Properties predicted by machine learning (not simulated directly)

AlO_x-inserted amorphous SiO2/HfO2 at a cation dose of 10.9×10¹⁴ cm⁻² was studied in ML-DFT-r2SCAN (remark: a learned potential made the glass; this method failed a lab check; the HfO2 is largely crystalline), where its threshold voltage shift equals 0.20 V.
Within ML-DFT-r2SCAN, amorphous SiO2/HfO2 with an oxide layer of 75% Ca and 25% P (remark: a learned potential made the glass; this method failed a lab check; the HfO2 is largely crystalline) is found to have a threshold voltage shift of -0.71 V.
Within ML-DFT-r2SCAN, an amorphous SiO2/HfO2 stack with an oxide layer whose cations are 50% tellurium and 50% tin (remark: a learned potential made the glass; this method failed a lab check; the HfO2 is largely crystalline) is found to have a threshold voltage shift of -0.42 V.
Within ML-DFT-r2SCAN, an amorphous SiO2/HfO2 stack with an oxide layer whose cations are 75% vanadium and 25% technetium (remark: a learned potential made the glass; this method failed a lab check; the HfO2 is largely crystalline) is found to have a threshold voltage shift of -0.23 V.
Within ML-DFT-r2SCAN, an amorphous SiO2/HfO2 stack with an oxide layer whose cations are 75% barium and 25% thulium (remark: a learned potential made the glass; this method failed a lab check; the HfO2 is largely crystalline) is found to have a threshold voltage shift of -1.14 V.
an amorphous SiO2/HfO2 stack with an oxide layer whose cations are 50% thorium and 50% titanium was studied in ML-DFT-r2SCAN (remark: a learned potential made the glass; this method failed a lab check; the HfO2 is largely crystalline), where its threshold voltage shift equals -0.22 V.
an amorphous SiO2/HfO2 stack with an oxide layer whose cations are 50% indium and 50% niobium was studied in ML-DFT-r2SCAN (remark: a learned potential made the glass; this method failed a lab check; the HfO2 is largely crystalline), where its threshold voltage shift equals -0.14 V.
Within ML-DFT-r2SCAN, an amorphous SiO2/HfO2 stack with an oxide layer whose cations are 75% dysprosium and 25% tungsten (remark: a learned potential made the glass; this method failed a lab check; the HfO2 is largely crystalline) is found to have a threshold voltage shift of -0.27 V.
Within ML-DFT-r2SCAN, an amorphous SiO2/HfO2 stack with an oxide layer whose cations are 50% niobium and 50% ytterbium (remark: a learned potential made the glass; this method failed a lab check; the HfO2 is largely crystalline) is found to have a threshold voltage shift of -0.08 V.
Within ML-DFT-r2SCAN, an amorphous SiO2/HfO2 stack with an oxide layer whose cations are 75% ytterbium and 25% cerium (remark: a learned potential made the glass; this method failed a lab check; the HfO2 is largely crystalline) is found to have a threshold voltage shift of -0.30 V.
an amorphous SiO2/HfO2 stack with an oxide layer whose cations are 50% actinium and 50% samarium was studied in ML-DFT-r2SCAN (remark: a learned potential made the glass; this method failed a lab check; the HfO2 is largely crystalline), where its threshold voltage shift equals -0.56 V.
the amorphous SiO2/HfO2 interface with 10.9×10¹⁴ cations per cm² (50% Ge, 50% Sc) added as an oxide layer was studied in ML-DFT-r2SCAN (remark: a learned potential made the glass; this method failed a lab check; the HfO2 is largely crystalline), where its threshold voltage shift equals -0.09 V.